README: all listed values are machine-learned estimates of what the stated method would give and should not be cited as calculations or measurements. Some random noise has been added.

Note on the Pt-Au pair (Pt$_{Si}$–Au$_{i}$) in zinc-blende SiGe (F-43m, ordered mixed crystal): binding energy (positive if they attract) (between neutral defects) with surrogate DFT-HSE06 is 1.6 eV.
What does surrogate DFT-HSE06 give for the binding energy of the complex (neutral defects, energy cost of separating the pair) of the fluorine–molybdenum complex (F_i–Mo_i) in diamond-cubic germanium? 0.87 eV.
At the surrogate DFT-HSE06 level, the overall binding energy for the dopant-decorated vacancy TeSi3V in diamond-cubic Ge (Fd-3m) (remark: all defects neutral) is 3.0 eV.
[surrogate DFT-HSE06] The binding energy (positive if they attract) (between neutral defects) for Se on Ge's site next to interstitial Au in zinc-blende SiGe (F-43m, an ordered alloy) is about 1.1 eV.
This section concerns one Sc atom in an interstitial position trapped by the BV cluster in diamond cubic Si (Fd-3m) (remark: all defects neutral), whose incremental interstitial binding energy in surrogate DFT-HSE06 is 4.1 eV.
Evaluating the trap binding energy (last interstitial only, all species neutral, positive if trapped) for the Li_i defect added to a cluster of three Sb substituted next to a vacancy in diamond-cubic Ge (Fd-3m) with surrogate DFT-HSE06 gives about 1.32 eV.
Evaluating the total binding energy for a single Sb2V defect in diamond-cubic germanium (remark: all defects neutral) with surrogate DFT-HSE06 gives 3.3 eV.
With exchange and correlation described by surrogate DFT-HSE06, the neutral-interstitial binding energy for interstitial H attached to a monovacancy with four Ga substituted in its first shell in diamond-cubic Ge (Fd-3m) is 2.0 eV.
Q: What is the surrogate DFT-HSE06 binding energy (positive if they attract) (between neutral defects) for H on Ge's site next to Sc on Si's site in zinc-blende SiGe (F-43m, an ordered alloy)? A: 2.9 eV.
For the stepwise interstitial binding energy for a single F interstitial trapped by a complex of one vacancy and three C on adjoining lattice sites in Si (remark: all defects neutral), the surrogate DFT-HSE06 value is 3.3 eV.
Within surrogate DFT-HSE06, the pairing energy for neutral pair from neutral constituents (positive if bound) for the Ba-Hf pair (Ba(Si)–Hf(i)) in diamond cubic elemental silicon (Fd-3m, no. 227) comes to about 2.7 eV.
Result for a substitutional Mn impurity adjacent to a substitutional Te impurity (Mn<sub>Si</sub>–Te<sub>Si</sub>) in diamond cubic silicon, surrogate DFT-HSE06 level, pair binding energy (neutral defects, isolated defects minus complex): 2.36 eV.
Modelling interstitial C next to interstitial Mn in diamond-cubic Ge (Fd-3m) with surrogate DFT-HSE06, one finds that the binding energy of the complex (positive = bound) for neutral defects is 2.20 eV.
